Ir2Zn3 in Cmcm, (131) facet by ML-DFT (r2SCAN) => surface formation energy 1.5 J/m²
CdGa4As4Se in R3m, In atom occupying a Cd lattice site by ML-hybrid DFT (HSE06) (remark: further charges may be stable) => E(+/0) - E_VBM 1.1 eV
NaCl (110)/MoSe2 (0001) by ML-r2SCAN+rVV10 with HSE06 band edges => ΔEv (NaCl relative to MoSe2) -2.3 eV
GeS2 (germanium disulphide) in I-42d, N atom occupying a S lattice site by ML-r2SCAN with HSE06 band edges (remark: further charges may be stable) => E(0/-) - E_VBM 1.2 eV
ZnBe2S3 in R3, S interstitial migration, path: the easiest by ML-r2SCAN+rVV10 on a learned potential's paths => activation energy for migration 0.4 eV
glassy iron-boron-hydrogen (73 at.% Fe, 15 at.% B and 12 at.% H) by ML-DFT (r2SCAN) (remark: a learned potential made the glass; the modulus is about 15% above a fully relaxed glass's) => elastic modulus 163 GPa
glassy germanium-arsenic-selenium (17 at.% Ge, 15 at.% As and 68 at.% Se) by an ML model of a learned potential => density ρ 4.0 g/cm3
P2O5 in Cmcm by ML-r2SCAN+rVV10 => rigidity modulus 40 GPa
crystalline Mo3WN4 on a-HfSiO4 by ML-DFT (r2SCAN) (remark: a learned potential made the glass) => work of separation W_sep without relaxation 1.3 J/m²
HfZr2Ti2Pd2Sn4 in Pm by ML-hybrid DFT (HSE06) => predicted energy gap 0.0 eV
amorphous Si68Ca25Zr7 oxynitride with 45% N by ML-r2SCAN+rVV10 (remark: a learned potential made the glass) => per-atom formation energy -2.3 eV/atom
Ga3Yb in P-4m2, (001) facet by ML-r2SCAN+rVV10 => surface formation energy 1.2 J/m²
LaFe4Sn8 in I4/mmm, (100) facet by an ML model of the study of adsorption in HSE06 (starting from r2SCAN's structures) => hybrid-DFT (HSE06) adsorption energy for *H -0.3 eV
ZnSe/In0.5Al0.5As0.1875Sb0.8125 heterojunction on InP(001) by ML-HSE06 with spin–orbit coupling (remark: this method failed a lab check) => ΔEv (ZnSe relative to In0.5Al0.5As0.1875Sb0.8125) -1.4 eV
K2IrF6 (potassium hexafluoroiridate(IV)) in I23, O atom occupying a F lattice site, Δμ at the growth limit of lowest defect ΔHf by ML-r2SCAN with HSE06 band edges (remark: further charges may be stable) => formation energy with the Fermi level at midgap 1.2 eV
InAs0.4375P0.5625/In0.0625Al0.375Ga0.5625P heterojunction on Si0.5Ge0.5(001) by ML-HSE06 with spin–orbit coupling (remark: this method failed a lab check) => ΔEc (In0.0625Al0.375Ga0.5625P relative to InAs0.4375P0.5625) 0.3 eV